# Estimates from a network trained on simulations

formula & symmetry & functional & remark & result \\
\hline
Ga2Ho & P6/mmm, no. 191 & ML-r²SCAN & - & electron-phonon resistivity at 300 K 27.4 μΩ cm \\
bilayer TaCl2 & - & ML-r2SCAN+rVV10 & this method failed a lab check & W_sep 0.241 J/m² \\
1L-GaTe on a Co(0001) electrode & - & ML-r2SCAN+rVV10 & - & work of adhesion W_adh for rigid separation 0.98 J/m² \\
Si0.25Ge0.75/InP heterojunction on Si0.25Ge0.75(001) & - & ML-HSE06 + spin-orbit coupling & this method failed a lab check & barrier height for holes going from Si0.25Ge0.75 to InP 0.56 eV \\